Surrogate-model predictions

Q: What does ML-r2SCAN+rVV10 give for orthorhombic Cu2GeTe3 (010)/tetragonal Bi2O2Se (103) (remark: this method failed a lab check: work of separation)?
A: The work of interfacial separation is 0.49 J/m^2.

Task: estimate the ML-r2SCAN+rVV10 result for C49 HfGe2 (010)/tetragonal CuMnAs (100).
Answer: work of interfacial separation 2.4 J/m^2

Q: What does ML-r2SCAN+rVV10 give for rhombohedral RbHoS2 (0001)/tetragonal BaTiO3 (100)?
A: The work of interfacial separation is 0.47 J/m^2.

Q: What does ML-r2SCAN+rVV10 give for face-centered cubic Pt (111)/rhombohedral RbTbS2 (10-14) (remark: this method failed a lab check: work of separation)?
A: The work of interfacial separation is 1.51 J/m^2.